B<sub>3</sub>N<sub>4</sub>Tm<sub>4</sub> [P-1] was studied in ML-r2SCAN, where its plasma frequency equals 2.92 eV.
Within ML-r²SCAN+rVV10, Rb2TlYCl6 [P21/c] is found to have an electron effective mass of 1.38 electron masses.
Ag<sub>2</sub>S<sub>4</sub>SiSr [P4/nmm] (300 K) was studied in ML-r²SCAN+rVV10, where its isotopically pure lattice thermal conductivity equals 0.93 W/(m K).
Within ML-HSE06, the (110) surface of Cs<sub>2</sub>S<sub>4</sub>Te [C2/m] (from the bulk band edges) is found to have an ionization energy of 3.99 eV.
the Ca<sub>2</sub>N/1L ZrS<sub>3</sub> junction was studied in ML-r²SCAN+rVV10, where its unrelaxed work of separation equals 3.15 J/m².
AuNi/SiO<sub>2</sub> was studied in ML-r2SCAN (remark: a learned potential made the glass), where its unrelaxed work of separation equals 0.13 J/m².
the Hf(10-10)/1L ZrSe<sub>2</sub> junction was studied in ML-r²SCAN+rVV10 with HSE06 band edges (remark: this method failed a lab check), where its electron barrier equals 0.40 eV.
Al<sub>3</sub>CoMn<sub>2</sub> [P4/mmm] was studied in ML-r2SCAN, where its plasma frequency equals 3.88 eV.
Zinc vacancy hopping in Ge<sub>5</sub>S<sub>12</sub>Te<sub>4</sub>Y<sub>4</sub>Zn<sub>2</sub> [R3] (ion charge: 2, path: the easiest) was studied in ML-HSE06 on a learned potential's paths, where its migration barrier equals 1.03 eV.
Ba<sub>2</sub>Li<sub>5</sub>P<sub>5</sub>Sr<sub>3</sub> [I4<sub>1</sub>/acd] was studied in ML-r2SCAN, where its bulk modulus equals 41.7 GPa.
Within ML-r²SCAN+rVV10, a TiN(001) coating on β-silicon nitride-structured Si<sub>3</sub>N<sub>4</sub>(0001) (remark: this method failed a lab check) is found to have a work of separation of 1.84 J/m².
The (021) surface of Hf<sub>2</sub>O<sub>12</sub>P<sub>2</sub>S [Cc] was studied in ML-r²SCAN+D4, where its ionization energy equals 7.76 eV.
the Co(0001)/1L GaTe junction was studied in ML-r²SCAN+rVV10, where its unrelaxed work of separation equals 0.98 J/m².
AlLi<sub>2</sub>O<sub>4</sub>Rh [C2/m] was studied in ML-HSE06, where its formation energy equals -2.12 eV per atom.
PtSn on top of α-Ga<sub>2</sub>O<sub>3</sub>(0001) was studied in ML-r²SCAN with HSE06 band edges (remark: this method failed a lab check), where its electron barrier equals 1.48 eV.
Within ML-HSE06+D3, Al<sub>2</sub>S<sub>5</sub>SrZn [P2<sub>1</sub>2<sub>1</sub>2] is found to have an estimated band gap of 3.94 eV.
Within ML-r2SCAN, LiTaS3 [C2/m] is found to have a hole mass of 0.95 m_e.
amorphous B53Si47 oxynitride with 11% N was studied in ML-r²SCAN with HSE06's shift (remark: a learned potential made the glass; this method failed a lab check), where its estimated Tauc gap equals 6.16 eV.
Within ML-r²SCAN with hybrid band edges, the Al<sub>0.8</sub>Mg<sub>0.2</sub>O<sub>1.4</sub>/GaAs heterojunction (remark: a learned potential made the glass; this method failed a lab check) is found to have an electron barrier of 2.12 eV.
Within ML-r2SCAN, BeCuMnS<sub>4</sub> [Imma] (remark: without LO-TO splitting) is found to have a highest zone-center phonon of 494 cm⁻¹.
AtCl<sub>3</sub> [Cmc2<sub>1</sub>] was studied in ML-r²SCAN+rVV10, where its electron effective mass equals 1.35 electron masses.
Within ML-r²SCAN+rVV10, In<sub>2</sub>STe [P-6m2] is found to have an estimated band gap of 0.36 eV.
Within ML-r²SCAN on a learned potential's paths, migration of the molybdenum interstitial in Mo<sub>2</sub>N<sub>3</sub>Sc [Fdd2] (ion charge: 2, path: the easiest) is found to have a migration barrier of 0.89 eV.
Within ML-r²SCAN+rVV10, Br<sub>17</sub>Ge<sub>2</sub>Pt<sub>2</sub>Sm<sub>2</sub>Ti [P-1] is found to have a formation energy of -1.18 eV per atom.